Task: estimate the ML-DFT-r2SCAN result for NaBePO4 [I-4].
Answer: average electron effective mass 0.55 mₑ

Task: estimate the ML-DFT-r2SCAN result for Mg3Nb3Ni7 [Pnma].
Answer: resistivity ρ at 300 K 65 μΩ·cm

Task: estimate the ML model of the study of a defect (r2SCAN, against HSE06's band edges) result for Ta on U's site in WUO6 [Amm2] (remark: further charges may be stable).
Answer: E_f(defect) at EF = (EV + EC)/2 for the most favorable chemical potentials 1.52 eV

Q: What does ML-DFT-HSE06 give for amorphous AsSbSe (atomic ratio As:Sb:Se = 24:16:60) (remark: a learned potential made the glass)?
A: The predicted gap without tail states is 2.01 eV.